Estimated by a model fitted to DFT

Calculations on B on Ge's site next to interstitial Cu in diamond-cubic Ge (Fd-3m) with estimated HSE yield a pair binding energy (> 0 is attractive) for neutral pair from neutral constituents of 1.13 eV.

With ML-predicted HSE, we obtain for the complex formed by N incorporated on the O sublattice and N incorporated on the O sublattice in monoclinic hafnia a pair binding energy (> 0 is attractive) for E_F = E_v + E_g/2 of -0.29 eV.

Calculations on the complex formed by F incorporated on the O sublattice and Te incorporated on the O sublattice in baddeleyite (zirconium dioxide) with surrogate HSE yield a pair binding energy (> 0 is attractive) for E_F = E_v + E_g/2 of 0.4 eV.

With surrogate HSE, we obtain for the complex formed by S incorporated on the As sublattice and Si incorporated on the As sublattice in cubic boron arsenide a pair binding energy (> 0 is attractive) for p-type limit, E_F = E_v of 0.47 eV.

Calculations on the complex formed by Be incorporated on the C sublattice and P incorporated on the C sublattice in 4H-silicon carbide with ML-predicted HSE yield a pair binding energy (> 0 is attractive) for Be_C²⁻ + P_C¹⁺ -> (Be_C-P_C)¹⁻ of 0.94 eV.

Calculations on the complex formed by a substitutional Al atom and a Cl interstitial in silicon with surrogate HSE yield a pair binding energy (> 0 is attractive) for neutral pair from neutral constituents of 2.07 eV.

Calculations on the complex formed by Si incorporated on the O sublattice and a H interstitial in beta-gallium(III) oxide (C2/m) with surrogate HSE yield a pair binding energy (> 0 is attractive) for neutral pair from neutral constituents of 1.49 eV.

Calculations on Zn on Mo's site next to interstitial F in 2H-MoS2 (P63/mmc) with estimated HSE yield a pair binding energy (> 0 is attractive) for n-type limit, E_F = E_c of -0.9 eV.

With ML-HSE, we obtain for the complex formed by S incorporated on the O sublattice and Si incorporated on the O sublattice in hexagonal lanthana a pair binding energy (> 0 is attractive) for S_O⁰ + Si_O²⁻ -> (S_O-Si_O)²⁻ of 0.47 eV.

With estimated HSE, we obtain for the complex formed by F incorporated on the O sublattice and a Na interstitial in alpha-quartz silica a pair binding energy (> 0 is attractive) for n-type limit, E_F = E_c of 0.1 eV.

With estimated HSE, we obtain for the complex formed by B incorporated on the Al sublattice and Se incorporated on the N sublattice in aluminum nitride a pair binding energy (> 0 is attractive) for E_F = E_v + E_g/2 of 1.16 eV.

With ML-HSE, we obtain for Mg on Be's site next to Te on O's site in wurtzite BeO (P63mc) a pair binding energy (> 0 is attractive) for n-type limit, E_F = E_c of 0.53 eV.

Calculations on the complex formed by Mg incorporated on the Ti sublattice and Sc incorporated on the Ti sublattice in anatase titanium dioxide (I4₁/amd) with ML-HSE yield a pair binding energy (> 0 is attractive) for Mg_Ti¹⁺ + Sc_Ti⁰ -> (Mg_Ti-Sc_Ti)¹⁺ of 0.55 eV.

With ML-HSE, we obtain for the complex formed by P incorporated on the O sublattice and Sn incorporated on the La sublattice in rhombohedral LAO (R3̄c) a pair binding energy (> 0 is attractive) for P_O¹⁺ + Sn_La¹⁺ -> (P_O-Sn_La)²⁺ of 1.03 eV.

Calculations on the complex formed by S incorporated on the P sublattice and Zr incorporated on the Ga sublattice in gallium phosphide with ML-HSE yield a pair binding energy (> 0 is attractive) for p-type limit, E_F = E_v of -0.32 eV.

With ML-estimated HSE, we obtain for the complex formed by C incorporated on the Al sublattice and I incorporated on the O sublattice in corundum (aluminum oxide) a pair binding energy (> 0 is attractive) for C_Al³⁻ + I_O¹⁺ -> (C_Al-I_O)²⁻ of 3.72 eV.